Surrogate-model predictions

estimated r2SCAN+rVV10 run on BaSiO3(001)/KPrTe2(0001) interface finished: work of separation = 0.37 J/m²
estimated r2SCAN+rVV10 run on TaN(11-20) [P-6m2]/Zr(0001) interface finished: work of separation = 4.41 J/m²
estimated r2SCAN+rVV10 run on Ti2AlC(0001)/K(100) interface finished: work of separation = 0.8 J/m²
estimated r2SCAN+rVV10 run on HfH2(101)/CaS(100) interface (remark: this method failed a lab check: work of separation) finished: work of separation = 0.73 J/m²